Estimated by a model fitted to DFT

Q: What does ML-HSE06 give for the S_C substitutional defect directly beside the Br-on-C substitution in 4H-SiC?
A: The complex binding energy with E_F at the valence band's top is -2.33 eV.